Furthermore, Si2Mn exhibits an ML-estimated linear thermal expansion coefficient of 12.7 10⁻⁶/K.
It is known that Au2Hg3Br12 has an ML-estimated coefficient of linear thermal expansion of 30.1 ppm/°C.
Parameter used for Ru0.53Rh0.47 — ML-estimated thermal expansion coefficient: 7.6 ppm/°C